A fitted model's guesses:

Calculations on FeSi8Mo7Pt8 [P-4m2] with ML-r2SCAN yield a ΔEf of -0.52 eV/atom.
With ML-r2SCAN+U, we obtain for potassium zinc manganese fluoride (K2ZnMnF6) [Fm-3m, #225] a ΔEf of -2.94 eV/atom.